Task: estimate the ML-HSE06+SOC result for the GeSn (Sn content 12.5%)–Si0.3125Ge0.5625Sn0.125 heterointerface on Ge0.9Sn0.1(001).
Answer: estimated E_g(Si0.3125Ge0.5625Sn0.125) 0.66 eV

Task: estimate the ML-HSE06+SOC result for GaAs0.3125Sb0.6875/In0.25Ga0.75Sb on GaSb(001).
Answer: estimated E_g(In0.25Ga0.75Sb) 0.398 eV

Task: estimate the ML-HSE06+SOC result for In0.4375Ga0.5625As/In0.4375Al0.5Ga0.0625As on GaSb(001).
Answer: estimated E_g(In0.4375Al0.5Ga0.0625As) 0.90 eV

Task: estimate the ML-HSE06+SOC result for GaAs/In0.5Al0.5P on GaAs0.25P0.75(001).
Answer: estimated E_g(In0.5Al0.5P) 1.93 eV

Task: estimate the ML-HSE06+SOC result for the HgZnS (Hg content 56.25%)–AlGaSb (Al content 25%) heterointerface on InP(110).
Answer: estimated E_g(Al0.25Ga0.75Sb) 0.74 eV

Q: What does ML-HSE06+SOC give for the SiGe (Ge content 59.375%)–Ge heterointerface on Si0.40625Ge0.59375(001)?
A: The estimated E_g(Ge) is 0.69 eV.

Q: What does ML-HSE06+SOC give for Si0.125Ge0.875/Si0.625Ge0.375 on Si0.71875Ge0.28125(001)?
A: The estimated E_g(Si0.625Ge0.375) is 0.98 eV.

Q: What does ML-HSE06+SOC give for the SiGe (Ge content 25%)–Si0.125Ge0.84375Sn0.03125 heterointerface on Si(110)?
A: The estimated E_g(Si0.125Ge0.84375Sn0.03125) is 0.348 eV.